{"compound": "GaCrAlO6(100)", "space_group": "No. 102", "system": "from the bulk band edges", "method": "ML-DFT-HSE06", "ionisation energy [eV]": 8.57}
{"compound": "Sc6FeRu5(112)", "space_group": "No. 71", "method": "ML-DFT-r2SCAN", "work function Φ [eV]": 3.86}
{"compound": "YRh4Al(131)", "space_group": "No. 65", "method": "ML-DFT-r2SCAN", "surface energy σ [J m⁻²]": 1.91}
{"compound": "WCr deposited on a-ZrO2, interfacial oxygen 2 nm⁻²", "method": "ML-DFT-r2SCAN", "remark": "a learned potential made the glass", "W_sep (unrelaxed) [J m⁻²]": 3.21}
{"compound": "Ga2AsP", "space_group": "P-4m2", "system": "C on P's site", "method": "ML-r²SCAN with HSE06 band edges", "remark": "further charges may be stable", "ε(-/0) − E_v [eV]": 0.02}
{"compound": "KTa0.25Nb0.75O3/LaGa0.5In0.5O3 on KTaO3(001)", "method": "an ML model of a dielectric-dependent hybrid+SOC", "remark": "this method failed a lab check", "conduction-band edge of LaGa0.5In0.5O3 above that of KTa0.25Nb0.75O3 [eV]": 2.28}
{"compound": "HfGa2", "space_group": "No. 63", "method": "ML-DFT-r2SCAN", "intrinsic resistivity at 300 K [μΩ·cm]": 20.1}
{"compound": "Rh2CrSi(021)", "space_group": "No. 63", "method": "ML-DFT-r2SCAN", "surface energy σ [J m⁻²]": 2.14}
{"compound": "MgHgS2", "space_group": "R3m", "system": "neutral Mg vacancy, Mg-rich", "method": "ML-DFT-r2SCAN", "energy of formation [eV]": 5.45}
{"compound": "LaPd8P2(40-3)", "space_group": "No. 12", "method": "ML-DFT-r2SCAN", "adsorption energy E_ads of H at the r2SCAN level [eV]": -0.56}
{"compound": "amorphous Ni72Si28 oxide", "method": "ML-r²SCAN+rVV10", "remark": "a learned potential made the glass", "Young's modulus of elasticity [GPa]": 92}
{"compound": "BaHf(BO3)2", "space_group": "R-3c", "system": "In on B's site", "method": "ML-r²SCAN with HSE06 band edges", "remark": "further charges may be stable", "ε(-/0) − E_v [eV]": 4.64}